Calculated results with some random noise added

At the approximate HSE06 level, C on the O site paired with C on the O site in monoclinic HfO2 (remark: C_O–C_O(+8) may not be converged; the host may rearrange around C_O–C_O(+8); a level of C_O–C_O may be missing) shows a defect-pair binding energy for C_O(+4) + C_O(+4) → C_O–C_O(+8) of -2.05 eV.